Surrogate-model predictions for possibly hypothetical materials (not simulated directly):

P2₁/c zirconia(110)/I4₁/amd hafnium silicate (110)
functional: ML-r²SCAN+rVV10 with HSE06 band edges
VBO (ZrO₂ relative to HfSiO₄): 1.05 eV

Pa3̄ SrN₂O₆(110)/Fm3̄m magnesium selenide (100)
functional: ML-r²SCAN+rVV10 with HSE06 band edges
VBO (SrN₂O₆ relative to MgSe): -4.40 eV

F-43m AlSb(111)B on R-3 CrBr3(0001)
functional: ML-r²SCAN+rVV10 with HSE06 band edges
VBO (AlSb relative to CrBr₃): 2.03 eV

I4₁/amd titanium dioxide (101)/P3₁21 aluminum phosphate (0001)
functional: ML-r²SCAN+rVV10 with HSE06 band edges
VBO (TiO₂ relative to AlPO₄): 0.29 eV

C2/c CaGa₄O₇(100)/Immm RbO(011), coincidence cell 2
functional: ML-r²SCAN+rVV10 with HSE06 band edges
VBO (CaGa₄O₇ relative to RbO): -2.62 eV

P3̄m1 tin disulfide (0001)/P6̄2m CaAgAs(101̄0)
functional: ML-r²SCAN+rVV10 with HSE06 band edges
VBO (SnS₂ relative to CaAgAs): -2.21 eV

Pbam lead zirconate (100)/Cmcm indium(I) bromide (010)
functional: ML-r²SCAN+rVV10 with HSE06 band edges
VBO (PbZrO₃ relative to InBr): -1.47 eV

Pnma germanium monosulfide (100)/Pm3̄m barium stannate (100)
functional: ML-r²SCAN+rVV10 with HSE06 band edges
VBO (GeS relative to BaSnO₃): 2.25 eV

P4₃2₁2 yttrium pyrogermanate (001)/Pnma InSbS₃(001)
functional: ML-r²SCAN+rVV10 with HSE06 band edges
VBO (Y₂Ge₂O₇ relative to InSbS₃): -1.95 eV

P3̄m1 calcium magnesium nitride (0001)/I4̄2d copper gallium sulfide (110)
functional: ML-r²SCAN+rVV10 with HSE06 band edges
VBO (CaMg₂N₂ relative to CuGaS₂): -0.02 eV

P4/nmm strontium hydride chloride (001)/P6₃/mmc SrCuAs(101̄0)
functional: ML-r²SCAN+rVV10 with HSE06 band edges
VBO (SrHCl relative to SrCuAs): -4.01 eV

Pm-3m KTaO3(100) on R-3m B(10-11)
functional: ML-r²SCAN+rVV10 with HSE06 band edges
VBO (KTaO₃ relative to B): -3.52 eV

R3̄m barium orthovanadate (0001)/P6₃/mmc molybdenum disulfide (0001)
functional: ML-r²SCAN+rVV10 with HSE06 band edges
VBO (Ba₃V₂O₈ relative to MoS₂): -0.11 eV

P4̄m2 InGaSb₂(001) [zincblende (100)]/Cmce potassium peroxide (110), coincidence cell 3
functional: ML-r²SCAN+rVV10 with HSE06 band edges
VBO (InGaSb₂ relative to KO): 1.99 eV

R3̄ CaSnF₆(011̄2)/Fd3̄m carbon(100)
functional: ML-r²SCAN+rVV10 with HSE06 band edges
VBO (CaSnF₆ relative to C): -4.66 eV

I4/mcm CsN3(100) on P212121 KAs(010)
functional: ML-r²SCAN+rVV10 with HSE06 band edges
VBO (CsN₃ relative to KAs): -3.40 eV

Pm3̄m rubidium auride (110)/P6₃/mmc molybdenum diselenide (0001)
functional: ML-r²SCAN+rVV10 with HSE06 band edges
VBO (RbAu relative to MoSe₂): 1.41 eV

R3̄m KErS₂(101̄4)/Fm3̄m hafnium oxide (110)
functional: ML-r²SCAN+rVV10 with HSE06 band edges
remark: 4f levels left out
VBO (KErS₂ relative to HfO₂): 1.65 eV

Pnma strontium stannate (010)/Fd3̄m silicon(110), coincidence cell 2
functional: ML-r²SCAN+rVV10 with HSE06 band edges
VBO (SrSnO₃ relative to Si): -2.80 eV

P3₁21 selenium(101̄0)/Ia3̄ gadolinium oxide (110)
functional: ML-r²SCAN+rVV10 with HSE06 band edges
remark: 4f levels left out
VBO (Se relative to Gd₂O₃): 1.62 eV

R3̄m cesium oxide (0001)/I4̄2d copper aluminum diselenide (110)
functional: ML-r²SCAN+rVV10 with HSE06 band edges
VBO (Cs₂O relative to CuAlSe₂): 1.52 eV

Fm3̄m strontium fluoride (110)/Ia3̄ scandium oxide (110)
functional: ML-r²SCAN+rVV10 with HSE06 band edges
VBO (SrF₂ relative to Sc₂O₃): -3.05 eV

P3̄m1 magnesium iodide (0001)/I4̄2d copper indium sulfide (110)
functional: ML-r²SCAN+rVV10 with HSE06 band edges
VBO (MgI₂ relative to CuInS₂): -1.13 eV

I4̄2d CuBS₂(110)/P3̄m1 ThCu₂P₂(0001)
functional: ML-r²SCAN+rVV10 with HSE06 band edges
VBO (CuBS₂ relative to ThCu₂P₂): -1.31 eV

P63mc CdBr2(0001) [4H polytype] on R-3m NdOF(01-12)
functional: ML-r²SCAN+rVV10 with HSE06 band edges
remark: 4f levels left out
VBO (CdBr₂ relative to NdOF): -1.00 eV

C2/c CaAl4O7(100) on P63/mmc Li3As(10-10)
functional: ML-r²SCAN+rVV10 with HSE06 band edges
VBO (CaAl₄O₇ relative to Li₃As): -3.97 eV

F-43m ZnTe(110) on P42/mnm SnO2(100)
functional: ML-r²SCAN+rVV10 with HSE06 band edges
VBO (ZnTe relative to SnO₂): 3.02 eV

I4₁22 cadmium diarsenide (110)/P4₂/mnm titanium dioxide (110)
functional: ML-r²SCAN+rVV10 with HSE06 band edges
VBO (CdAs₂ relative to TiO₂): 2.76 eV

P4₂/mnm magnesium fluoride (100)/P3̄m1 Cs₂PtC₂(101̄0), coincidence cell 2
functional: ML-r²SCAN+rVV10 with HSE06 band edges
VBO (MgF₂ relative to Cs₂PtC₂): -7.25 eV

P3̄m1 tin disulfide (0001)/P4mm barium titanate (210)
functional: ML-r²SCAN+rVV10 with HSE06 band edges
VBO (SnS₂ relative to BaTiO₃): -1.01 eV

Pnma strontium stannate (010)/Pnma calcium scandate (100)
functional: ML-r²SCAN+rVV10 with HSE06 band edges
VBO (SrSnO₃ relative to CaSc₂O₄): -0.47 eV

Imma nickel ferrite (100) [spinel (110)]/I4̄2d silica(100)
functional: ML-r²SCAN+rVV10 with HSE06 band edges
VBO (NiFe₂O₄ relative to SiO₂): 2.50 eV